Estimated by a model fitted to DFT

At the surrogate r2SCAN+rVV10 level, Mo2GaC(0001) grown on HfMo2(110) shows a work of separation (WoS) of 5.12 J/m2.
According to surrogate r2SCAN+rVV10, InS(100) grown on Cu3TaTe4(100) has a work of separation (WoS) of 0.37 J/m2.
At the surrogate r2SCAN+rVV10 level, BeSe(110) grown on MgNb2O6(100) shows a work of separation (WoS) of 0.78 J/m2.
According to surrogate r2SCAN+rVV10, Fm-3m Co(100) on P63/mmc PtSb(10-10) has a work of separation (WoS) of 2.32 J/m2.